Estimates for ideal, clean interfaces

Q: What does ML-r2SCAN+rVV10 give for ErAuSn (110) on top of cubic CdS (110)?
A: The work per unit area to separate the interface into two free surfaces is 1.43 J/m2.